Surrogate-model predictions for real and hypothetical materials

orthorhombic GaMg [No. 51] was studied in ML-r²SCAN, where its shear elastic modulus equals 25 GPa.
trigonal SSe3 [No. 152] was studied in ML-r2SCAN+rVV10, where its electron band mass equals 0.5 m_e.
Within ML-r2SCAN with HSE06 band edges, ZrGe deposited on GaN (10-10) (remark: this method failed a lab check) is found to have an n-type Schottky barrier height of 0.8 eV.
Within ML-r²SCAN, the (012) surface of SrTiC [Pmmn] is found to have a surface energy of 0.9 J m⁻².
Within ML-r²SCAN, triclinic Ba4F17Y3 [No. 1] is found to have a mh* of 19 m_e.
Within ML-r²SCAN, non-crystalline Ta2O5-Bi2O3-HfO2 (molar ratio 41.4:31:27.6) (remark: a learned potential made the glass) is found to have a static dielectric constant ε0 of 23.
Within ML-r²SCAN, triclinic Ba3CaPbS3Se2(110) [No. 2] is found to have a VBM depth below vacuum of 4.5 eV.
orthorhombic Ba2InLaS5 [No. 36] was studied in ML-r²SCAN (remark: without LO-TO splitting), where its top zone-centre optical mode equals 339 cm-1.
Within ML-r²SCAN, rhombohedral Pd4TiY3Zn22 [No. 148] is found to have an E_form of -0.4 eV atom⁻¹.
Within ML-DD-RSH-CAM, H_i in orthorhombic ordered Ba0.5Sr0.5SiS3 [No. 62] (remark: further charges may be stable) is found to have a charge-state transition level (0/1-) referenced to the VBM of 2.6 eV.
Within ML-r²SCAN, non-crystalline Ta2O5-doped SiO2 (8.1 mol% Ta2O5) (remark: a learned potential made the glass) is found to have an estimated gap with tail states of 4.5 eV.
Within ML-r²SCAN, rhombohedral AsTeTi2(01-15) [No. 160] is found to have a surface energy of 0.7 J m⁻².
Within ML-r2SCAN+rVV10, orthorhombic Ba2Ga3Pt(001) [No. 25] is found to have a surface energy of 0.7 J m⁻².
Within an ML model of a learned potential, non-crystalline Ge33Te29Se25Sb13 is found to have a ρ_mass of 5.2 g/cm^3.
monoclinic Au2N2Sr5 [No. 12] was studied in ML-r²SCAN, where its electrical resistivity at 300 K equals 79 micro-ohm cm.
rhombohedral Cr3V4(10-17) [No. 166] was studied in ML-r²SCAN, where its surface energy equals 2.6 J m⁻².